Estimates for ideal, clean interfaces

crystal & functional & work of separation per unit area [J/m^2] \\
\hline
IrGe(001) with a ZrGe$_2$(010) overlayer & ML-estimated r2SCAN+rVV10 & 2.93 \\